Approximate values from a learned model for known or invented materials.

| crystal | symmetry | case | functional | remark | result |
|---|---|---|---|---|---|
| BeTiGe3O9(110) surface | #2 | - | ML-r2SCAN | - | E_vac − E_VBM 8.1 eV |
| fcc Cu(110) with a C-type Gd2O3(110) overlayer, coincidence cell 3 | - | - | ML-r2SCAN+rVV10 | this method failed a lab check | ideal work of separation 1.7 J m-2 |
| amorphous aluminum-antimony-tellurium-selenium (35 at.% Al, 13 at.% Sb, 34 at.% Te and 18 at.% Se) | - | - | ML-r2SCAN | a learned potential made the glass | ε_s 15 |
| MgAg on top of Cd2SeTe(001) | - | - | ML-r2SCAN | - | areal energy density of the interface -0.2 J m-2 |
| tetragonal ZnGeP2(101)/cubic Li2AgSb(110) heterostructure | - | - | ML-r2SCAN+rVV10 with HSE06 band edges | - | valence band offset of ZnGeP2 with respect to Li2AgSb -1.2 eV |
| Hf5Mg10Se8S12 | #143 | interchange of one Hf atom and one Mg atom, charge: 0 | ML-r2SCAN | - | swap energy ΔE_swap for two nearby atoms 0.4 eV |
| BaCaHf7O16 | R3 | - | ML-r2SCAN | - | m_h* 4 m0 |
| Mn3CoAlGe | #44 | - | ML-r2SCAN | - | ΔE_f -0.2 eV per atom |
| amorphous Co70P20Fe10 | - | - | ML-r2SCAN | a learned potential made the glass; the modulus is about 15% above a fully relaxed glass's | elastic modulus (E) 163 GPa |
| B2TeO6 | #64 | - | ML-HSE06 | - | estimated band gap 4.3 eV |
| P63mc CdSe(10-10) on I4/mmm Ca4P2O(001) | - | - | ML-r2SCAN+rVV10 | this method failed a lab check | ideal work of separation 0.8 J m-2 |
| sodium antimonite (NaSbO2) | #9 | - | ML-r2SCAN | - | α_V/3 at 300 K 19 ×10⁻⁶ K⁻¹ |
| Cr3Si on top of Cd2SeTe(110) | - | - | ML-r2SCAN | - | areal energy density of the interface 2.1 J m-2 |
| amorphous In28.6Hf9.5O61.9 | - | - | ML-r2SCAN+rVV10 | a learned potential made the glass | density ρ 7.6 g/cm^3 |
| amorphous germanium-silicon-selenium (14 at.% Ge, 26 at.% Si and 60 at.% Se) | - | - | an ML model of a learned potential | - | density ρ 3.5 g/cm^3 |
| Hf4Mg9Zr8N24 | #166 | - | ML-r2SCAN | - | ΔE_f -1.5 eV per atom |